Note: every value here is a machine-learned estimate of the named method's result; none was calculated or measured. Some random noise has been added.

Note that the ML-estimated HSE06 neutral binding energy (referenced to the two isolated neutral defects, positive if pairing is favoured) for substitutional Cr on the Si site as a nearest neighbour of Mn substituting for Si in Si is about 1.9 eV.
For the Li_i defect as a nearest neighbour of Br substituting for Si in SiGe, ordered as zinc blende (the real alloy is random) (remark: all defects neutral), we find the ML-estimated HSE06 defect-pair binding energy to be about 1.30 eV.
In the case of the dopant-decorated vacancy Mg4V in Ge with a single Ta interstitial attached (remark: all defects neutral), the binding energy of the added interstitial from ML-estimated HSE06 is about 2.2 eV.
Within the ML-estimated HSE06 approximation, the association energy (energy released on pairing, with all species neutral) for an extra Hf atom between lattice sites in the first coordination shell of one Br atom in place of a host Si atom in SiGe, ordered as zinc blende (the real alloy is random) takes the value 2.6 eV.
Within the ML-estimated HSE06 approximation, the neutral-pair binding energy for a pair of adjacent defects in SiGe, ordered as zinc blende (the real alloy is random) comprising the F-on-Ge substitution and Co occupying one Ge site takes the value 1.3 eV.
At the ML-estimated HSE06 level, the total association energy (energy released when the vacancy and all dopants come together, all species neutral) for the dopant-decorated vacancy Sn2Sb2V in silicon is 4.41 eV.
For the neutral-pair binding energy (positive when the pair is more stable than its separate neutral parts) of the Sb-on-Si substitution directly beside interstitial Li in Si, ML-estimated HSE06 yields about 0.3 eV.
Checked the ML-estimated HSE06 interstitial trapping energy (energy before capture minus energy after, neutral charge states throughout) for silicon containing one Ta atom in an interstitial position attached to a single C4V defect and got about 4.2 eV.
According to ML-estimated HSE06, the defect-pair binding energy (all species neutral, positive for attraction) for one Sr atom in place of a host Ge atom next to a monovacancy in germanium equals 2.71 eV.
In this work, the interstitial-to-cluster binding energy for an interstitial W atom held at the vacancy-centred SV cluster in Ge (remark: all defects neutral) at the ML-estimated HSE06 level is about 3.30 eV.
Question: For the nearest-neighbour configuration of the Na_i defect and one In atom in place of a host Ge atom in SiGe (F-43m), what is the pair binding energy (neutral charge states, negative if unbound) in ML-estimated HSE06? Answer: 1.46 eV.
ML-estimated HSE06 predicts the binding energy (cost of moving the two defects far apart, all species neutral) for a single In atom replacing Ge paired with substitutional Mn on the Ge site at nearest-neighbour distance in SiGe (F-43m) to be 0.82 eV.
The pair dissociation energy (energy needed to split the neutral pair into isolated neutral defects) for a substitutional Co atom in the first coordination shell of the S interstitial in Ge (Fd-3m), according to ML-estimated HSE06, is 1.1 eV.
For a system consisting of a vacancy whose nearest neighbours include four Te in germanium with interstitial C attached (remark: all defects neutral), the ML-estimated HSE06 interstitial trapping energy is 0.6 eV.
What does ML-estimated HSE06 give for the neutral-pair binding energy of the Be_Ge substitutional defect adjacent to a single C atom replacing Ge in SiGe, ordered as zinc blende (the real alloy is random)? -0.12 eV.
In ML-estimated HSE06, the pair dissociation energy (energy needed to split the neutral pair into isolated neutral defects) associated with a single F atom replacing Ge paired with an extra vanadium atom between lattice sites at nearest-neighbour distance in SiGe, ordered as zinc blende (the real alloy is random) is 2.39 eV.
For Se occupying one Ge site and Sb at a site normally held by Ge on neighbouring sites in SiGe, ordered as zinc blende (the real alloy is random), we find the ML-estimated HSE06 pair binding strength (energy by which the neutral pair lies below its separate neutral constituents) to be about 0.1 eV.
Estimated binding energy of the added interstitial for the Mn interstitial bound to a vacancy with one Mg on neighbouring lattice sites in germanium (remark: all defects neutral) (ML-estimated HSE06): 2.18 eV.
